Machine-learning estimates, not calculations

A P–P defect pair (P_O–P_O) in zinc oxide ZnO was studied in ML-DFT-HSE06 (remark: shallow levels aren't counted), where its (1+/0) charge transition level above the VBM equals 1.36 eV.

F on As's site next to P on Ga's site in zinc-blende GaAs (F-43m) was studied in estimated DFT-HSE06 (remark: shallow levels aren't counted), where its (2+/0) charge transition level above the VBM equals 0.62 eV.

A Na–Si defect pair (Na_i–Si_Al) in aluminum nitride AlN was studied in estimated DFT-HSE06, where its binding energy of the complex (neutral pair from neutral constituents, positive = bound) equals 1.59 eV.

A defect pair of substitutional vanadium and substitutional Ag in Si was studied in ML-DFT-HSE06, where its binding energy of the complex (Ag_Si¹⁻ + vanadium_Si⁰ -> (Ag_Si–vanadium_Si)¹⁻, positive = bound) equals 1.47 eV.

Within ML-estimated DFT-HSE06, a Li–As defect pair (Li_In–As_In) in indium gallium zinc oxide InGaZnO4 (#10) (atomically ordered alloy) (remark: shallow levels aren't counted) is found to have a (1+/0) charge transition level above the VBM of 0.55 eV.

Within ML-estimated DFT-HSE06, vacancy-mediated Re diffusion on the Ga sublattice in gallium phosphide GaP (singly positive) is found to have a migration barrier of 2.56 eV.

An O–In defect pair (O_Se–In_Zn) in zinc selenide ZnSe was studied in ML-DFT-HSE06, where its binding energy of the complex (In_Zn¹⁺ + O_Se⁰ + 2 e⁻ -> (In_Zn–O_Se)¹⁻, positive = bound) equals 0.23 eV.

A N–Ge defect pair (N_i–Ge_Ti) in rutile TiO2 (#136) was studied in ML-estimated DFT-HSE06, where its binding energy of the complex (Ge_Ti⁰ + N_i⁴⁺ -> (Ge_Ti–N_i)⁴⁺, positive = bound) equals 0.26 eV.

Fe hopping between interstitial positions in ordered Hf0.5Zr0.5O2 (#7) (ordered ferroelectric, net charge 0) was studied in ML-DFT-HSE06, where its migration barrier equals 1.5 eV.

Within ML-DFT-HSE06, a F–Cu defect pair (F_i–Cu_Hf) in baddeleyite-type HfO2 (remark: shallow levels aren't counted) is found to have a (1-/2-) charge transition level above the VBM of 1.65 eV.

Within surrogate DFT-r2SCAN, N migration by the vacancy mechanism in SiC (F-43m) (3C, on Si's site, paired with a vacancy of Si, charge 0) is found to have a migration barrier of 6.2 eV.

Within surrogate DFT-HSE06, an O–Li defect pair (O_i–Li_Ga) in gallium nitride GaN is found to have a binding energy of the complex (Li_Ga⁰ + O_i¹⁺ -> (Li_Ga–O_i)¹⁺, positive = bound) of 2.16 eV.

A F–F defect pair (F_N–F_N) in hexagonal BN was studied in surrogate DFT-HSE06 (remark: shallow levels aren't counted), where its donor ionization energy (1+/0) equals 2.6 eV.

A Ni–C defect pair (Ni_i–C_S) in zincblende ZnS was studied in surrogate DFT-HSE06, where its binding energy of the complex (neutral pair from neutral constituents, positive = bound) equals 2.27 eV.

A Nb–N defect pair (Nb_Si–N_O) in α-quartz SiO2 (#154) was studied in ML-predicted DFT-HSE06 (remark: shallow levels aren't counted), where its (1-/2-) charge transition level above the VBM equals 7.22 eV.

Within ML-DFT-HSE06, Cl on O's site next to Sc on Al's site in rhombohedral LaAlO3 (R-3c) is found to have a binding energy of the complex (Cl_O¹⁺ + Sc_Al¹⁺ -> (Cl_O–Sc_Al)²⁺, positive = bound) of 0.18 eV.

Within estimated DFT-HSE06, Fe hopping between interstitial positions in GeO2 (#136) (rutile, triply positive) is found to have a migration barrier of 0.73 eV.

Within ML-estimated DFT-HSE06, an In–Ag defect pair (In_Zr–Ag_Zr) in monoclinic ZrO2 (#14) is found to have a binding energy of the complex (E_F at the CBM, positive = bound) of -0.39 eV.

A Zn–Hf defect pair (Zn_Cu–Hf_Cu) in cuprite Cu2O was studied in ML-predicted DFT-HSE06, where its binding energy of the complex (neutral pair from neutral constituents, positive = bound) equals 0.67 eV.

A Ni–C defect pair (Ni_i–C_Ge) in Ge was studied in ML-estimated DFT-HSE06, where its binding energy of the complex (E_F at midgap, positive = bound) equals 0.21 eV.

Within ML-predicted DFT-HSE06, a N–Mo defect pair (N_i–Mo_Ti) in antiferrodistortive SrTiO3 (remark: shallow levels aren't counted) is found to have an acceptor ionization energy (0/1-) of 3.11 eV.

Within ML-DFT-r2SCAN, vacancy-mediated Ru diffusion on the C sublattice in C (#227) (diamond-cubic, doubly positive) is found to have a migration barrier of 7.64 eV.

Sb migration by the interstitial mechanism in Al2O3 (C2/m) (θ-phase, charge +3) was studied in ML-predicted DFT-r2SCAN, where its migration barrier equals 1.4 eV.

A Sc–In defect pair (Sc_La–In_La) in hexagonal La2O3 was studied in ML-DFT-HSE06 (remark: shallow levels aren't counted), where its donor ionization energy (1+/0) equals 4.71 eV.